1. interface between La4Rh3 and β-Ga2O3(100): ML-r2SCAN interface energy -3.57 J/m²
2. interface between TaMoN and CdSe(000-1): ML-r2SCAN interface energy -0.12 J/m²
3. interface between Nb6C5 and Ga2AsP(110): ML-r2SCAN interface energy 1.07 J/m²
4. interface between Pb and AlGaN2(000-1): ML-r2SCAN interface energy 1.84 J/m²
5. MgPd on Si(001), with segregated Se: ML-r2SCAN interface energy 0.51 J/m²
6. interface between Zr3Si2 and AlN(0001): ML-r2SCAN interface energy 2.12 J/m²
7. interface between V3Ir and 6H-SiC(000-1): ML-r2SCAN interface energy 2.09 J/m²
8. interface between V3Sb and β-Ga2O3(001): ML-r2SCAN interface energy 0.26 J/m²